Surrogate-model predictions

{"formula": "P63/mmc SrCuAs(10-10) deposited on Fd-3m Si(110)", "xc": "estimated r2SCAN+rVV10", "work of separation [J m-2]": 1.46}
{"formula": "Pmmn Ag3Sn(001) deposited on P-3m1 CaMg2Bi2(10-11)", "xc": "estimated r2SCAN+rVV10", "remark": "this method failed a lab check: work of separation", "work of separation [J m-2]": 0.75}
{"formula": "R-3c NdAlO3(10-14) deposited on F-43m GaP(110)", "xc": "estimated r2SCAN+rVV10", "work of separation [J m-2]": 0.97}
{"formula": "Pnma Ca2Sn(100) deposited on R-3m B(01-12)", "xc": "estimated r2SCAN+rVV10", "work of separation [J m-2]": 2.32}
{"formula": "I4/mmm TiAl3(001) deposited on P4/nmm LaCuOS(001)", "xc": "estimated r2SCAN+rVV10", "remark": "this method failed a lab check: work of separation", "work of separation [J m-2]": 2.96}
{"formula": "F-43m CuI(110) on Fd-3m MgAl2O4(110)", "xc": "estimated r2SCAN+rVV10", "work of separation [J m-2]": 0.65}
{"formula": "Fm-3m Au(110) deposited on R-3m BaGeF6(01-12)", "xc": "estimated r2SCAN+rVV10", "remark": "this method failed a lab check: work of separation", "work of separation [J m-2]": 0.49}
{"formula": "brookite-type TiO2(110) covered by Ag(001)", "xc": "estimated r2SCAN+rVV10", "remark": "this method failed a lab check: a work of adhesion's change between two substrates", "work of separation [J m-2]": 0.77}